{"compound": "CaMn4O5", "space_group": "R-3m", "system": "at 300 K", "method": "ML-r²SCAN+U", "isotopically pure lattice thermal conductivity [W/(m K)]": 6.4}
{"compound": "MgAl2CSO", "space_group": "P4/mmm", "system": "at 300 K", "method": "ML-r²SCAN+rVV10", "isotopically pure lattice thermal conductivity [W/(m K)]": 19.6}
{"compound": "Sn4SrGe2Te5Se2", "space_group": "P21/m", "system": "temperature: 300", "method": "ML-r²SCAN+rVV10", "mean lattice thermal conductivity with one isotope of each element at 300 K by the Boltzmann equation in r2SCAN [W/(m K)]": 0.63}
{"compound": "zinc iron oxide (Zn7Fe22O40)", "space_group": "Cm", "system": "temp. 300 K", "method": "ML-r²SCAN+U", "isotopically pure lattice thermal conductivity [W/(m K)]": 10.8}